Estimated by a model fitted to DFT

According to ML-r²SCAN+rVV10, cesium lead fluoride (110) [Pm-3m] on a lithium cobalt oxide (0001) [R-3m] substrate has a work of separation W_sep of 0.5 J m⁻².